Estimates from a network trained on simulations for possibly hypothetical materials:

## AlRh on amorphous SiO2
ML-r2SCAN results
remark: a learned potential made the glass; this method failed a lab check
metal gate effective work function: 4.2 eV

## Ge3Se7 in P-1, temperature: 300
ML-r2SCAN results
average lattice thermal conductivity κ_L at 300 K without isotope scattering (Boltzmann transport equation, r2SCAN): 1.0 W/(m K)

## amorphous Zr0.6Nb0.4O2.2 on a gallium nitride substrate
ML-r²SCAN with hybrid band edges results
remark: a learned potential made the glass; this method failed a lab check
electron injection barrier: 1.0 eV

## amorphous As20Li27Sb14Se39
ML-r²SCAN+rVV10 results
remark: a learned potential made the glass
Young's modulus: 27 GPa

## tetragonal Mg5TmCa4 in P4/mmm
ML-r2SCAN results
plasma frequency: 4.5 eV

## Nb6C in P-1, (-111) surface
ML-r2SCAN results
work function: 4.3 eV

## Ca3PN (110) grown on yttrium orthoaluminate (001), fit 2
ML-r²SCAN+rVV10 results
remark: this method failed a lab check
work of separation per unit area: 1.2 J m⁻²

## amorphous Ag20Si19Sb22Nb39
ML-r²SCAN with HSE06's shift results
remark: a learned potential made the glass; this method failed a lab check
estimated Tauc gap energy E_T: 2.0 eV

## orthorhombic hafnium oxide in Pnma, carbon atom occupying an oxygen lattice site (CO)
ML-DD-RSH-CAM results
remark: further charges may be stable
(−/0) defect level above the top of the valence band: 3.6 eV

## monoclinic TcCu4TaSc8Y8 in C2/m
ML-r2SCAN results
modulus of rigidity: 29 GPa

## amorphous Si17S67Te16
ML-r²SCAN+D3 results
remark: a learned potential made the glass
energy of formation (E_form): -0.3 eV atom⁻¹

## hexagonal ZnCa2Ge3(20-23) surface in P63/mmc
ML-RPBE results
E_ads(O) from RPBE: -1.0 eV

## tetragonal ThSiS4 in I41/a
ML-HSE06 with spin-orbit coupling where it matters, over all directions results
conduction-band effective mass: 1.7 m₀

## orthorhombic IrVMg in Imma, neutral vanadium-site vacancy (v_{V}), at the V-rich extreme
ML-r2SCAN results
E_f: 2.4 eV

## orthorhombic Ti2ZrSb in Cmcm
ML-r2SCAN results
K_0: 117 GPa

## orthorhombic SrAuNa2(110) surface in Cmcm
ML-r²SCAN+rVV10 results
surface formation energy: 0.4 J m⁻²

## rhombohedral Sn2Tc3ReBa14S4 in R3m
ML-r²SCAN+rVV10 results
estimated VBM–CBM gap: 0.0 eV

## orthorhombic Sc2Mg2Se5 in C2221
ML-r²SCAN+rVV10 results
formation enthalpy: -1.7 eV atom⁻¹

## tellurium (10-10) on a strontium fluoride (110) substrate
ML-r²SCAN+rVV10 with HSE06 band edges results
band offset VBM(film) − VBM(substrate): 4.4 eV

## tetragonal Al4Rh2Ca(001) surface in I4/mcm
ML-r2SCAN results
surface formation energy: 1.4 J m⁻²

## HfRh on N-terminated diamond(001)
ML-r2SCAN results
interface energy E_int: 1.5 J m⁻²

## orthorhombic Ga4CaO7 in Pmn21
ML-r2SCAN results
static relative permittivity: 10

## cubic cesium iodide in Pm-3m
ML-r²SCAN+rVV10 results
hole effective mass m_h*: 1.3 m₀

## C16H16ClNO2S2 in Pc
ML-r²SCAN+rVV10 results
modulus of rigidity: 4.9 GPa

## cubic GaCuAl2 in Fm-3m, Cu_Ga–Ga_Cu double antisite, charge: 0
ML-r2SCAN results
close anti-site pair energy: 0.1 eV

## monoclinic Cu3ThLaBaSb4 in Cc
ML-r²SCAN+rVV10 results
estimated VBM–CBM gap: 0.4 eV

## Ni3Sn4 (001) contact to tellurium dioxide (101)
ML-r²SCAN+rVV10 with HSE06 band edges results
remark: this method failed a lab check
barrier height Φ_Bn: 1.6 eV

## 1L-HfSe2 in contact with gold (110)
ML-r²SCAN+rVV10 results
unrelaxed W_sep: 0.7 J m⁻²

## β-Al1.5In0.5O3/β-Al1.5Ga0.5O3 on β-Al1.5Ga0.5O3(−201)
an ML model of a dielectric-dependent hybrid with spin–orbit coupling results
remark: this method failed a lab check
band offset VBM(first layer) − VBM(second layer): 0.5 eV

## Ir3Ti on amorphous HfO2 with 2 O/nm² between them
ML-r2SCAN results
remark: a learned potential made the glass; this method failed a lab check
metal gate effective work function: 4.7 eV

## orthorhombic TlSiAg2SeS3 in P212121
ML-r²SCAN+rVV10 results
estimated VBM–CBM gap: 0.4 eV

## bilayer Al2Ge2O5(OH)4 (group 1)
ML-r²SCAN+rVV10 results
remark: this method failed a lab check
separation energy per unit area: 0.40 J m⁻²